Every entry in this file is a machine-learned estimate of what the listed functional would return, not a calculated or measured result. Some random noise has been added.

If ML-estimated r2SCAN is used for the Pd2Si/Ge(111) heterointerface hosting Al on a host lattice site (remark: an idealized interface), the resulting energy of segregation (dopant at the optimal interface site minus dopant in the semiconductor) is -1.10 eV.
ML-estimated r2SCAN predicts the relaxed work of adhesion for In(101) in contact with TaN(110) (rock salt structure) across an interface containing 13.8 atoms of C per square nanometre (remark: not checked against measurements) to be 0.6 J/m2.
System: one Sr atom in place of a host C atom in the first coordination shell of an interstitial Ti atom in diamond; functional: ML-estimated HSE06; pair dissociation energy (energy needed to split the neutral pair into isolated neutral defects): 7.4 eV.
ML-estimated HSE06 predicts the binding energy (drop in energy from two distant neutral defects to one neutral pair) for a defect pair in zinc-blende BAs with the As vacancy next to Si on the As sublattice to be 0.6 eV.
In ML-estimated HSE06, the binding energy (energy released when two neutral defects form a neutral pair) associated with the first-neighbour pair formed by Sn on the Si sublattice and the Co-on-Si substitution in SiGe, ordered as zinc blende (the real alloy is random) is 0.1 eV.
Using ML-estimated HSE06, we find that the binding energy (cost of moving the two defects far apart, all species neutral) for Ba occupying one Ge site next to the Zn-on-Ge substitution in Ge is 1.2 eV.
The table lists the ML-estimated HSE06 neutral binding energy (referenced to the two isolated neutral defects, positive if pairing is favoured) for the nearest-neighbour configuration of the As_O substitutional defect and Br at a site normally held by O in litharge-type SnO as 1.0 eV.
Result for Te substituting for Si at an interface site in the Er5Si3/SiGe(001) stack (remark: an idealized interface), ML-estimated r2SCAN level, interfacial segregation energy: -2.5 eV.
Estimated segregation energy (minimum dopant energy over interface sites minus its energy within the semiconductor) for substitutional Sn on the Si site located at the SiGe(110)/NbGe2 boundary (remark: an idealized interface) (ML-estimated r2SCAN): -0.6 eV.
Question: For P substituting for Ge at the interface between HfGe2 (C49) and Ge(001) (remark: an idealized interface), what is the segregation energy in ML-estimated r2SCAN? Answer: about -1.9 eV.
The relaxed separation energy per unit area for the TiN(001)-on-NiSi2(110) (fluorite structure) interface carrying N at a coverage of 1/2 ML (remark: this method has passed no lab check, and failed one on pairs that react), according to ML-estimated r2SCAN+rVV10, is 0.43 J/m2.
This section concerns the vacancy-dopant cluster SbBi2V in silicon, whose total binding energy (energy released on assembling the neutral cluster from isolated neutral defects) in ML-estimated HSE06 is about 4.8 eV.
In this work, the relaxed work of separation for the Ir(111)/Pt-ended PtCoO2(0001) (delafossite structure) junction incorporating S at an areal density of 2.1 nm^-2 (remark: not checked against measurements) at the ML-estimated r2SCAN level is 3.43 J/m2.
If ML-estimated HSE06 is used for the Br_N substitutional defect adjacent to the Re-on-Ga substitution in wurtzite GaN, the resulting pairing energy (isolated neutral defects minus neutral pair, positive if bound) is about 0.26 eV.
For the separation energy per unit area (after relaxation, impurity kept on the side that minimizes the energy) for Sb(0001) on CaF2(111) (fluorite structure) with O at a coverage of 0.86 ML where the two meet (remark: this method failed a lab check: a work of adhesion's change between two substrates), the ML-estimated r2SCAN+rVV10 value is about 0.3 J/m².
ML-estimated HSE06 neutral complex binding energy for one Co atom in an interstitial position and interstitial Ru side by side in zinc-blende CdTe: 2.0 eV.
For the separation energy per unit area (after relaxation, impurity kept on the side that minimizes the energy) of CuAu(101) deposited over Mn at an areal density of 8.8 nm^-2 on rock salt-type TaC(001) (remark: not checked against measurements), ML-estimated r2SCAN yields 2.7 J/m2.
